We used a machine-learned model to estimate what the named method would give for every value below; these are not calculations or measurements. Some random noise has been added.

The ML-predicted HSE06 data give the binding energy (separated minus paired, all defects neutral) for the 1NN complex of substitutional Li on the Sn site with interstitial Pt in rutile SnO2 as about 8.2 eV.
Estimated binding energy (neutral pair relative to its separate neutral parts, positive if bound) for bixbyite In2O3 containing the V_In defect and one Ru atom in an interstitial position as nearest neighbours (ML-predicted HSE06): about 7.9 eV.
The ML-predicted HSE06 data give the binding energy (cost of moving the two defects far apart, all species neutral) for a complex of Bi at a site normally held by O and an interstitial Mn atom at nearest-neighbour separation in θ-Al2O3 as 3.4 eV.
Based on ML-predicted HSE06, the pair stabilization energy (energy saved by combining two neutral defects into a neutral complex) for the nearest-neighbour pair of Re on the Te sublattice and an adsorbed Ti atom in monolayer MoTe2 is estimated at 2.18 eV.
If ML-predicted HSE06 is used for a complex of the Ni_i defect and Mg on the Zn sublattice at nearest-neighbour separation in zinc-blende ZnSe, the resulting defect binding energy (pair and separate parts all uncharged, positive means bound) is 0.9 eV.
When Al at a site normally held by Te with an adsorbed Na atom as its nearest neighbour in monolayer MoTe2 is treated with ML-predicted HSE06, the neutral complex binding energy is 1.5 eV.
Here the pair binding strength (energy by which the neutral pair lies below its separate neutral constituents) for a defect pair in TiO2 (P42/mnm) with an interstitial Nb atom next to Ta at a site normally held by Ti is given by ML-predicted HSE06 as about -0.1 eV.
The ML-predicted HSE06 neutral-state binding energy for the Pd-on-Sr substitution and an interstitial Li atom side by side in tetragonal SrTiO3 is 2.8 eV.
